Machine-learning estimates, not calculations

Crystal	Functional	Remark	Work of separation [J/m²]
Pm-3m Pd3Sn(110) on Pa-3 CoS2(100)	estimated r2SCAN+rVV10	-	1.84
P63/mmc Mg(10-10) on I4/mmm Ca4P2O(001)	estimated r2SCAN+rVV10	this method failed a lab check: work of separation	0.76
P213 ZrOS(100) on Fddd RuAl2(001)	estimated r2SCAN+rVV10	-	1.81
P-3m1 HfTe2(0001) on P42/mnm GeO2(101)	estimated r2SCAN+rVV10	this method failed a lab check: work of separation	0.32